Machine-learning estimates, not calculations

HfO2 (P21/c), As_O–V_O pair, q = +3, monoclinic
functional: ML-estimated r2SCAN
hopping barrier for long-range diffusion: 2.73 eV

Hf0.5Zr0.5O2 in hafnia's polar orthorhombic form, with Hf and Zr in alternate (001) planes, Lu atom occupying a Hf site paired with an extra, interstitial Na atom
functional: estimated HSE06
remark: shallow levels aren't counted
transition level for 0/-2 relative to the VBM: 5.4 eV

crystalline InGaZnO4, with Ga and Zn ordered in rows, nearest-neighbor pair of a Mn_i interstitial and a Sn atom occupying a Zn site
functional: surrogate HSE06
charge-conserving binding energy for Sn_Zn(+2) + Mn_i(+2) → Sn_Zn–Mn_i(+4): -1.48 eV

SiGe, ordered as zinc blende (the real alloy is random), complex of substitutional Sc on the Ge sublattice and a H interstitial
functional: surrogate HSE06
neutral-state association energy: 1.7 eV

C (Fd-3m), Bi on C's site next to O on C's site
functional: ML-estimated HSE06
equilibrium binding energy at the conduction band's bottom: 4.45 eV

wurtzite GaN, Y at a site normally held by Ga next to Ti occupying one Ga site
functional: ML-predicted HSE06
remark: shallow levels aren't counted
+1/0 level, VBM-referenced: 2.89 eV

4H-SiC (P63mc), W substituting for C beside P in place of one C atom
functional: ML-estimated HSE06
remark: shallow levels aren't counted
transition level above valence band (+1/0): 3.02 eV

zinc-blende GaAs (F-43m), N on the As site next to Ti in place of one Ga atom
functional: ML-estimated HSE06
remark: shallow levels aren't counted
+1/0 level, VBM-referenced: 0.4 eV

silicon, first-neighbour pair formed by the O-on-Si substitution and interstitial Co
functional: ML-predicted HSE06
binding energy (positive if they attract) (O_Si(0) + Co_i(0) → O_Si–Co_i(0)): 1.6 eV

BAs, +2 state of interstitial Ca, zinc-blende
functional: estimated r2SCAN
hopping barrier for long-range diffusion: 2.02 eV

2H-WSe2 (P63/mmc), Be_W substitutional defect immediately neighbouring C substituting for W
functional: surrogate HSE06
remark: shallow levels aren't counted
0/-1 level, VBM-referenced: 0.47 eV

monoclinic ZrO2 (P21/c), Sr at a site normally held by Zr and Fe substituting for Zr on neighbouring sites
functional: estimated HSE06
remark: shallow levels aren't counted
transition level for -1/-2 relative to the VBM: 1.74 eV

ZrSiO4 (I41/amd), Cl migration by the vacancy mechanism, zircon-type, on O's site, paired with a vacancy of O, charge -1
functional: surrogate r2SCAN
migration enthalpy: 4.25 eV

θ-Al2O3, Te on the O sublattice and Be occupying one Al site side by side
functional: estimated HSE06
binding energy (positive if they attract) (Be_Al(+1) + Te_O(+3) → Be_Al–Te_O(+4)): 3.71 eV

hafnon (HfSiO4), Y_Si-Zr_Hf pair
functional: estimated HSE06
binding energy with the Fermi level at mid-gap: 0.12 eV

α-quartz SiO2, Li on Si's site next to N on O's site
functional: ML-predicted HSE06
remark: shallow levels aren't counted
-2/-3 charge-state transition energy above the VBM: 5.76 eV

h-BN, S replacing a N atom beside Be replacing a B atom
functional: ML-predicted HSE06
remark: shallow levels aren't counted
+1/0 level relative to the VBM: 0.13 eV

zinc-blende InP (F-43m), nearest-neighbor pair of a N interstitial and Al replacing an In atom
functional: surrogate HSE06
binding energy for E_F pinned at mid-gap: 0.41 eV

ZnSe (F-43m), F migration by the vacancy mechanism, zinc-blende, on Se's site, paired with a vacancy of Se, charge -1
functional: surrogate HSE06
migration barrier: 2.38 eV

CuAu-I ordered InGaAs2 (P-4m2), complex of the Cd_Ga substitutional defect and O at an interstitial site at nearest-neighbour separation, an ordered alloy
functional: ML-estimated HSE06
binding energy, neutral complex from neutral partners: -0.08 eV

zinc-blende ZnTe, Ta_int with charge +2
functional: ML-predicted r2SCAN
migration enthalpy: 1.54 eV

β-Ga2O3, complex of a titanium atom occupying a gallium site and an extra, interstitial nitrogen atom
functional: ML-HSE06
remark: shallow levels aren't counted
position of the +2/+1 level above the VBM: 1.86 eV

rhombohedral LaAlO3, Ba_Al-Mn_Al pair
functional: surrogate HSE06
reaction energy gain for Ba_Al(+1) + Mn_Al(+1) → Ba_Al–Mn_Al(+2): 0.38 eV

wurtzite AlN, Hf occupying one Al site with substitutional Ag on the Al site as its nearest neighbour
functional: surrogate HSE06
binding energy, neutral complex from neutral partners: 4.5 eV

zincite (ZnO), Cu on Zn's site next to Cu on Zn's site
functional: ML-predicted HSE06
binding energy of the complex formed via Cu_Zn(0) + Cu_Zn(0) → Cu_Zn–Cu_Zn(0): 0.19 eV

fluorite CeO2, Zr on Ce's site next to interstitial Cl
functional: estimated HSE06
remark: shallow levels aren't counted
thermodynamic charge transition level (+3/+2) from the valence band: 0.49 eV

rutile (TiO2), In on the Ti sublattice paired with the Si-on-Ti substitution at nearest-neighbour distance
functional: surrogate HSE06
energy released by the reaction In_Ti(0) + Si_Ti(+1) → In_Ti–Si_Ti(+1): 0.34 eV

Cu2O (Pn-3m), Hf on Cu's site next to interstitial Ni
functional: ML-predicted HSE06
remark: shallow levels aren't counted
ε(+2/+1) above the valence band maximum: 0.2 eV